Output of a DFT surrogate for materials that may not exist:

Compound	Space group	System	Theory	Remark	Result
Nb5Si3 on AlGaSb2(110)	-	-	ML-r2SCAN with HSE06 band edges	this method failed a lab check	n-type barrier height 0.39 eV
tetragonal Al2GeTe	I-42d	point defect Ni_Al	an ML model of the study of a defect (r2SCAN, against HSE06's band edges)	further charges may be stable	mid-gap defect formation energy in the most favourable chemical-potential limit 2.91 eV
hexagonal Bi3(TeO6)(BO3)	P63	point defect Pb_Bi, under the most favorable growth conditions for the defect	ML-r2SCAN with HSE06 band edges	further charges may be stable	defect formation enthalpy with the Fermi energy at midgap 0.14 eV
CdSiP2	I-42d	N on Si's site	ML-hybrid DFT (HSE06)	further charges may be stable	transition level ε(+/0) measured from the VBM 1.15 eV
amorphous Ta18.4Si7.7La7.3O55.3N11.3	-	-	an ML model of a learned potential	-	density 6.09 g/cc
MgS1−xTex (x = 0.875)/CdxMg1−xTe (x = 0.75) heterojunction, (001) orientation, at the in-plane lattice constant of CdTe	-	-	ML-HSE06 + SOC	this method failed a lab check	conduction band step from MgS0.125Te0.875 to Cd0.75Mg0.25Te -0.64 eV
orthorhombic YSi4Te5	Immm	-	ML-r2SCAN+rVV10	-	predicted Eg 0.00 eV
orthorhombic Pd3Te2(110)/tetragonal Ba2CaWO6(101) stack	-	-	ML-r2SCAN+rVV10	this method failed a lab check	interface separation energy 0.94 J/m²
InP1−xSbx (x = 0.125)/In0.875Ga0.125As0.3125P0.6875 heterojunction, (110) orientation, at the in-plane lattice constant of InP	-	-	ML-HSE06 + SOC	this method failed a lab check	valence band step from In0.875Ga0.125As0.3125P0.6875 to InP0.875Sb0.125 0.19 eV
YIr/Si(111) contact, with segregated Sb	-	-	ML-r2SCAN with HSE06 band edges	this method failed a lab check	n-type barrier height 0.31 eV
Al0.6Ca0.4O1.3/InP	-	-	ML-r2SCAN with hybrid band edges	a learned potential made the glass; this method failed a lab check	conduction band discontinuity (Al0.6Ca0.4O1.3 relative to InP) 2.75 eV
Zn16Sn16O47S	P1	N on O's site, in the growth that favours it most	ML-r2SCAN with HSE06 band edges	further charges may be stable	defect formation enthalpy with the Fermi energy at midgap 2.90 eV